Formula; Space group; System; Theory; Remark; Result
tetragonal CdRuO3; P4/mbm; -; ML-r2SCANh; -; total (electronic + ionic) dielectric constant 28.1
AlGaP (Al fraction 0.6875)/AlAsSb (Sb fraction 0.0625) heterostructure on GaAs(001); -; -; ML-HSE06 with spin–orbit coupling; this method failed a lab check; valence band offset of the first layer with respect to the second layer -0.33 eV
rhombohedral caesium hexafluorotitanate; R-3c; -; ML-DFT (r2SCAN); -; ΔHf -3.57 eV atom⁻¹
monoclinic La2MgPbO6; P21/c; Ca-on-La substitution, in the growth that favours it most; ML-r2SCAN with HSE06 band edges; further charges may be stable; formation energy for EF in the middle of the band gap 0.59 eV
tetragonal Lu3ZrRe4(211); P4/nmm; -; ML-DFT (r2SCAN); -; specific surface energy 1.88 J/m^2
monoclinic La2TaNbO8; C2; -; ML-r2SCAN, quasi-harmonic to first order; -; direction-averaged linear expansion coefficient αL(300 K) computed with the r2SCAN functional 11.6 ppm/°C
rhombohedral TiNb3O6(21-31); R-3; -; ML-DFT (r2SCAN); -; specific surface energy 1.12 J/m^2
tetragonal Mn5V2Ga2Pd2Pt5; P4/mmm; -; ML-DFT (r2SCAN); -; estimated electronic band gap 0.00 eV
triclinic Sr7YMnNb15O48; P1; neutral O monovacancy, O-rich; ML-DFT (r2SCAN); -; E_form 2.64 eV
Al0.8Sm0.2O1.5/4H-SiC insulator-semiconductor interface; -; -; ML-r2SCAN with hybrid band edges; "a learned potential made the glass; this method failed a lab check; 4f levels left out"; conduction band offset (barrier for electrons) 0.93 eV
monoclinic Tl2LaP2S7; C2/m; -; ML-DFT (r2SCAN); -; αV/3 at room temperature 19.5 ppm/°C
hexagonal TmCrGe; P-6; -; ML-DFT (r2SCAN); -; room-temperature resistivity 99 μΩ cm
N0.6Y0.4O2.1/InGaP2 insulator-semiconductor interface; -; -; ML-r2SCAN with hybrid band edges; "a learned potential made the glass; this method failed a lab check"; conduction band offset (barrier for electrons) 1.84 eV
tetragonal Ta40Zn21In7; P4122; -; ML-DFT (r2SCAN); -; plasma energy 1.97 eV
amorphous (HfO2)0.68(BaO)0.32; -; -; ML-r2SCAN+rVV10; a learned potential made the glass; formation energy per atom -3.61 eV atom⁻¹
hexagonal RuPt3(10-10); P63/mmc; -; ML-DFT (r2SCAN); -; work function Φ 5.45 eV